compound	space group	case	functional	remark	result
β-Li3BN2	-	C-on-N substitution (C_N)	ML-r2SCAN with HSE06 band edges	further charges may be stable	(+/0) donor level above the valence band 0.7 eV
Au12 Cu12 Li3 Mg3 Y2	Im-3m	-	ML-r2SCAN	-	Drude plasma energy ħΩ_p 5.0 eV